ML-r²SCAN predicts that Ta4Co2N (Fd-3m) has an enthalpy of formation of -0.60 eV/atom.